Estimated by a model fitted to DFT

zinc-blende ZnSe (F-43m, #216), iodine on the selenium site next to antimony on the zinc site | ML-HSE06 | binding energy (positive if they attract) (between neutral defects): 1.05 eV
GaP (F-43m, #216), Zr(i) diffusion, zinc-blende, q=+2 | ML-predicted r²SCAN | migration barrier: 1.71 eV